Estimates, from a fitted model

# ML-estimated energy gap [eV]; ML-estimated formation enthalpy [eV/at.]; ML-estimated thermal conductivity [W/m·K]
Pr0.03MnCa0.97O3: 1.47, -2.59, 3.15
Lu0.14Dy0.86VO4: 3.68, -3.18, 7.0
Nd2Se0.75S0.25O2 [No. 164]: 3.49, -3.47, 4.35
In1.8236Ga0.0564As0.112Se3: 1.70, -0.60, 0.96
Zn0.38Al0.62P0.7S0.3: 2.51, -0.85, 9.8
LiIn3PbS6: 2.03, -0.82, 1.03
Sr3BeIrO6: 0.90, -2.56, 2.52
RhP4: 0.43, -0.55, 19.8